Estimates, from a fitted model

ML-estimated incompressibility [GPa]:
Ta0.03P2.97N5 is 150
Fe11MoZr is 150
Ba3W0.85Te0.15SbO8.5 is 90
Na0.2Ca0.8Mg0.46Ti0.54Si2O6 is 120
B2Al2Te is 80
ZrNi3P2 is 190
Co2O3 is 240
YBrO is 43
Eu2Pb1.85Sr0.15O7 is 160
GeCoS2 is 58
Ho4Mn4TeO16 is 180
SmOs2Si2 is 160
Bi0.297Gd0.693Pb0.02Te is 53
Zr(SeO4)2 is 63
Ni0.75Zn1.25P2O7 is 100
Cu0.47Pd0.562Al0.9486Ga0.0194 is 140
TiNbS5 is 42
Yb2H4Se [I4/mmm] is 51
Ca2.8Fe0.2Se4 is 46
Os0.03C0.97 is 200
Pr2B4WO11 is 110
GdPd4Ge2Ag2 is 120
MgGa2Te4 is 30
NdNi2P2 is 120